Co1 Pt1 Ru1 V1 (space group Pmmm) by ML-r2SCAN => bulk modulus 236 GPa
GdIn13Se21 (space group R3) by ML-r²SCAN+rVV10 => bulk modulus 47.8 GPa